Rough figures, taken from calculations and perturbed at random.

If approximate HSE06 hybrid DFT is used for a vacancy of Zn next to a vacancy of Zn in wurtzite ZnO (P63mc) (remark: the host may rearrange around v_Zn–v_Zn(0)), the resulting binding energy (positive if they attract) (between neutral defects) is 2.05 eV.
Here the binding energy (positive if they attract) (between neutral defects) for a Ge-for-Zr substitution complexed with a Sc-for-Zr substitution in monoclinic ZrO2 is given by approximate HSE06 hybrid DFT as 0.39 eV.
Density functional theory with approximate HSE06+SOC puts the electron barrier from the first layer into the second for the In0.5Ga0.5As0.75Sb0.25/GaSb0.5As0.5 interface, strained to InP (001) at about 0.6 eV.
For the solute-vacancy binding energy (positive if they attract) of diffusion of the In_Ni-V_Ni complex in Ni, approximate r2SCAN meta-GGA yields about 0.3 eV.
In this work, the transition level above valence band (0/-1) for a Mg-for-B substitution complexed with a vacancy on the N sublattice in cubic BN at the approximate HSE06 hybrid DFT level is about 4.69 eV.
Estimated binding energy (positive if they attract) (between neutral defects) for an Al-for-Zr substitution complexed with a Ge-for-Zr substitution in monoclinic ZrO2 (P21/c, #14) (approximate HSE06 hybrid DFT): 0.8 eV.
Next is R3m Sb2TeSe2(0001) on P-3m1 PtS2(0001), where approximate r²SCAN+rVV10 with HSE06 band edges puts the conduction offset (film less substrate) at about -0.15 eV.
The vacancy formation energy that approximate r2SCAN meta-GGA assigns to Re migration by the vacancy mechanism in Nb (Im-3m, bcc, on Nb's site, paired with a vacancy of Nb) is about 2.94 eV.
With approximate HSE06+SOC, the segregation energy from the bulk for indium incorporated in the film on the Si site surrounded by 5 Ti and 3 Si atoms (site 10) in wide sample 6 of silicon contacted with amorphous Ti0.50Si0.50 is about -0.86 eV.
Question: For the ZnSe/Zn0.125Cd0.25Mg0.625S interface, strained to ZnSe (001), what is the electron barrier from the first layer into the second in approximate HSE06+SOC? Answer: 0.4 eV.
For reference, the approximate r²SCAN+rVV10 with HSE06 band edges valence offset (film less substrate) for the P63/mmc InGaO3 (0001)/C2/c Nb2O5 (100) heterointerface is -0.3 eV.
In the approximate HSE06 hybrid DFT description of S in place of Ge or Si at the interface of Si on Si0.75Ge0.25(001) (1.66×10¹⁴ per cm²) (remark: the alloy is an ordered stand-in), the partition energy (inside Si less inside Si0.75Ge0.25) is 0.02 eV.
The segregation energy per defect obtained with approximate r²SCAN (Ansatz, on a learned potential's structure, coarse mesh) for the C-doped Mo Σ5(310) GB (interstitial site 1) is about -2.2 eV.
Turning to P on Ge's site next to interstitial H in diamond-cubic Ge (Fd-3m), the approximate HSE06 hybrid DFT binding energy (positive if they attract) (between neutral defects) amounts to about 1.48 eV.
